Estimates, from a fitted model

Columns: ML-estimated thermal conductivity [W/mK]; ML-estimated enthalpy of formation [eV/at.]; ML-estimated Debye temperature [K]
ScCl3F18: 1.22, -1.37, 199
Zr0.71Ti0.29CoSb: 12.0, -0.75, 394
NaLiBi2S4: 0.81, -0.77, 231
Te5Pt: 2.20, -0.16, 188
SrMg2P2: 6.9, -1.13, 424
Hf0.9Ti0.1C0.96: 29.6, -1.07, 572
EuGaSe2O: 1.73, -1.88, 228
LiAs2: 2.26, -0.37, 287
AlLiS2: 10.4, -1.50, 420
Sn0.99S0.01C: 88, 0.47, 457
Pr2MgSi2: 8.1, -0.73, 350
YbGaTe3: 0.86, -0.95, 158
Na3SmAs2: 1.70, -0.89, 283
Ba0.49La0.001F2.51: 1.11, -2.03, 204
NaGdTe2 [R-3m]: 1.45, -1.50, 186
CeAs0.99Fe0.01S [Pnma]: 1.84, -1.78, 303